Estimates, from a fitted model

Table. ML-estimated Debye temperature [K].
As$_2$FeS$_4$ | 250
Im-3m IrTaTi | 330
SrNi$_2$As$_{1.89}$P$_{0.11}$ | 250
Sn$_{0.74}$Ho$_{0.26}$Te | 190
Ni50Mn35Sb0.9Sn14.1 | 300
I4/mmm As$_2$BaCa$_2$ | 250
NdRe2 | 190
AgAsCuO$_4$ | 290
FeO$_6$ReSr$_2$ | 400
Os$_2$Si$_2$Zr | 360
CdInSi | 210
HoBAg | 290
In$_2$Nd$_5$Sb$_6$ | 220
PbPdTb | 210
F$\bar{4}$3m AgCu$_4$Tm | 270
Pnma EuIrGe | 210
AlMgSbSe | 260
KS$_2$Si$_2$ | 290
Ta$_{0.74}$Zr$_{0.26}$ | 200
Al$_2$EuSe$_4$ | 230
Zr$_4$Co$_{1.9}$Fe$_{0.1}$N | 330
OTeZn | 240
LiMn$_2$Si$_2$ | 490
I4mm CaGe$_3$Nb | 350